ML-DFT-r2SCAN predicts that SrAu$_2$GeSe$_4$(011) surface [C222$_1$, #20] has an ionization potential of 5.83 eV.
ML-r²SCAN+rVV10 with HSE06 band edges gives cubic ScAl$_3$(100) on a rhombohedral ScCl$_3$(0001) substrate (remark: this method failed a lab check) an n-type SBH of 0.57 eV.
ML-GW (G0W0 from r²SCAN) gives Al$_2$SbP [P$\bar{4}$m2, #115] an estimated band gap of 1.49 eV.
ML-DFT-r2SCAN gives Sc$_2$MoO$_5$ [C2/c, #15] a formation energy of -3.14 eV/atom.
ML-r²SCAN+rVV10 gives Mo(110)/TaN-terminated Ta$_2$N($\bar{1}$2$\bar{1}$1) (remark: this method failed a lab check) an interface separation energy of 4.68 J m-2.
ML-DFT-r2SCAN gives Cu$_3$Ag$_2$(111) surface [P4/m, #83] a WF of 4.55 eV.
an ML model of a dielectric-dependent hybrid + SOC predicts that PbHfO3/SrHfO3 on SrTiO3(001) (remark: this method failed a lab check) has an E$_c$(SrHfO$_3$) - E$_c$(PbHfO$_3$) of 1.94 eV.
ML-DFT-r2SCAN predicts that Pt with Nb in solid solution (700 K) has an intergranular segregation free energy of -0.06 eV.
ML-DD-r²SCANH with spin-orbit coupling predicts that NaLi$_2$IBr$_2$ [Cm, #8] has an estimated band gap of 6.74 eV.
ML-DFT-r2SCAN predicts that Sc$_5$Ta$_{10}$Ge$_3$ [P$\bar{3}$, #147] has an electron-phonon resistivity at 300 K of 192 uOhm cm.
ML-r²SCAN+rVV10 with HSE06 band edges gives monolayer PtS2 on TaSe2 (remark: this method failed a lab check) an n-type SBH of 1.30 eV.
ML-r²SCAN+rVV10 with HSE06 band edges gives cubic Nb$_3$Ge(110) on a cubic RuSi(100) substrate (remark: this method failed a lab check) an n-type SBH of 0.38 eV.